Rh(Br) alloy at 400 K; ML-r²SCAN; grain-boundary segregation free energy ΔG<sub>seg</sub> -1.5 eV
ScAl<sub>7</sub>O<sub>12</sub> in R3c; ML-r²SCAN; high-frequency relative permittivity 3.3
interface between Mg<sub>2</sub>Cu and GaSb(110); ML-r²SCAN; areal energy density of the interface 0.3 J/m^2
Al<sub>0.7</sub>Ta<sub>0.3</sub>O<sub>1.54</sub>Sb<sub>0.17</sub>–4H-SiC interface; ML-r2SCAN with hybrid band edges (remark: a learned potential made the glass; this method failed a lab check); conduction band discontinuity ΔE<sub>c</sub> (positive if higher in Al<sub>0.7</sub>Ta<sub>0.3</sub>O<sub>1.54</sub>Sb<sub>0.17</sub>) 0.5 eV
zircon-type praseodymium orthovanadate; ML-r²SCAN; CBM effective mass 1.2 mₑ
Mg<sub>3</sub>BeS<sub>4</sub> in P-43m; ML-HSEsol (remark: without LO-TO splitting); highest Γ-point phonon frequency 459 cm⁻¹
a-SnO<sub>2</sub>-In<sub>2</sub>O<sub>3</sub>-ZnO (molar ratio 56.2:25:18.7); ML-r²SCAN (remark: a learned potential made the glass); DC dielectric constant 15
I41md NbP(001) on P-3m1 CaZn2As2(0001); ML-r2SCAN+rVV10 with HSE06 band edges (remark: this method failed a lab check); electron Schottky barrier 0.7 eV